# Machine-learning estimates (not calculations)

Calculations on interstitial N in GaN in P63mc (in the growth that favours it most) with ML-r2SCAN with HSE06 band edges (remark: further charges may be stable) yield a formation energy in the +2 charge state with the Fermi level at the valence band maximum of 3.48 eV.